Estimates for ideal, clean interfaces

Crystal  Method  Remark  Work of separation [J/m²]
hexagonal Ho (101̄0)/tetragonal SrBr₂ (110) junction  ML-estimated r2SCAN+rVV10  this method failed a lab check: work of separation  1.03
R-3m Sr3V2O8(01-15) on Pbca PdS2(001)  ML-estimated r2SCAN+rVV10  -  0.38
cubic Na (110)/cubic Cs (100) junction  ML-estimated r2SCAN+rVV10  -  0.23
cubic ScPd₃ (100)/monoclinic Ag₂ZnSiS₄ (010) junction  ML-estimated r2SCAN+rVV10  this method failed a lab check: work of separation  1.66
hexagonal GaN (0001)B/4H SiC (0001)B junction  ML-estimated r2SCAN+rVV10  -  3.98
I4/mcm Ta2Ni(211) on P-3m1 PtSe2(0001)  ML-estimated r2SCAN+rVV10  -  2.15
Pm-3m HoHg(100) on R-3c Cr2O3(01-12)  ML-estimated r2SCAN+rVV10  this method failed a lab check: work of separation  3.2
hexagonal La (0001)/cubic TaIr₃ (100) junction  ML-estimated r2SCAN+rVV10  -  4.22
tetragonal Cu₂ZnSiTe₄ (001)/tetragonal Cu₂CdGeSe₄ (001) junction  ML-estimated r2SCAN+rVV10  -  0.67
tetragonal Ti₅Te₄ (100)/cubic Cr (111) junction  ML-estimated r2SCAN+rVV10  -  1.82
cubic HoTl (100)/orthorhombic PtGe (011) junction  ML-estimated r2SCAN+rVV10  -  3.2
cubic Al (100)/hexagonal SrAg₅ (0001) junction  ML-estimated r2SCAN+rVV10  -  2.1
monoclinic Nb₆C₅ (111̄)/hexagonal Y₅Si₃ (101̄0) junction  ML-estimated r2SCAN+rVV10  -  3.49
tetragonal Mn₂Au (001)/tetragonal CsAuCl₃ (001) junction  ML-estimated r2SCAN+rVV10  this method failed a lab check: work of separation  1.21
cubic VFeSb (110)/rhombohedral Al₂O₃ (0001) junction  ML-estimated r2SCAN+rVV10  -  1.1
InSe (0001) [P6₃/mmc]/orthorhombic Cs₂Se₃ (110) junction  ML-estimated r2SCAN+rVV10  -  0.23